ML estimates for known or invented materials (not simulated directly):

rhombohedral Ti2RhNiIr2Al2 (R3m, rhombohedral) by ML-DFT (r2SCAN) => intraband plasma frequency 2.66 eV
tetragonal CaIrTaAl2 (P4/nmm, tetragonal) by ML-DFT (r2SCAN) => intraband plasma frequency 3.89 eV
orthorhombic HfCoAuPt (Pmmm, orthorhombic) by ML-DFT (r2SCAN) => intraband plasma frequency 2.44 eV
tetragonal Pd5CuBi (P4/mmm, tetragonal) by ML-DFT (r2SCAN) => intraband plasma frequency 5.09 eV
tetragonal MgZrPt6 (P4/mmm, tetragonal) by ML-DFT (r2SCAN) => intraband plasma frequency 4.58 eV
tetragonal V2RhAl2 (I4/mmm, tetragonal) by ML-DFT (r2SCAN) => intraband plasma frequency 3.34 eV
RbCrN2 (Fd-3m) by ML-DFT (r2SCAN) => intraband plasma frequency 2.55 eV
trigonal YBi4TePt2 (P3m1, trigonal) by ML-r2SCAN+rVV10 => intraband plasma frequency 3.63 eV